Machine-learning estimates, not calculations

HfZrO4 (#7), defect pair of Zn substituting for Hf and Ca substituting for Zr (Zn_Hf–Ca_Zr), an ordered alloy by ML-HSE06 (remark: shallow levels aren't counted) -> ε(2−/4−) − E_v 1.83 eV
4H-SiC (#186), defect pair of Na substituting for C and Mg substituting for Si (Na_C–Mg_Si) by surrogate HSE06 (remark: shallow levels aren't counted) -> ε(2+/+) − E_v 0.69 eV
wurtzite GaN (P63mc), As on N's site next to Lu on Ga's site by estimated HSE06 (remark: shallow levels aren't counted) -> ε(4+/2+) − E_v 0.02 eV
hafnon (HfSiO4), defect pair of W substituting for Si and Be substituting for Hf (W_Si–Be_Hf) by ML-HSE06 (remark: shallow levels aren't counted) -> ε(+/0) − E_v 0.58 eV
ferroelectric orthorhombic HfO2, defect pair of vanadium in an interstitial position and Sn substituting for Hf by estimated HSE06 (remark: shallow levels aren't counted) -> ε(2+/+) − E_v 3.23 eV
anatase TiO2 (I41/amd), F on O's site next to S on O's site by surrogate HSE06 (remark: shallow levels aren't counted) -> ε(5+/3+) − E_v 1.95 eV
rutile SnO2, defect pair of Si substituting for Sn and In substituting for Sn (Si_Sn–In_Sn) by ML-predicted HSE06 (remark: shallow levels aren't counted) -> ε(0/−) − E_v 1.04 eV
alpha-Al2O3, defect pair of Fe substituting for Al and F substituting for O (Fe_Al–F_O) by ML-HSE06 (remark: shallow levels aren't counted) -> ε(−/2−) − E_v 7.58 eV